Machine-learning estimates for materials that may not exist (not calculations).

[ML-r²SCAN] Y₃Zn₉In₂ (No. 71): reflectivity (450 nm) = 54.5 %
[ML-r²SCAN] BePd5Ga2 (I4/mmm): Debye velocity = 2.71 km/s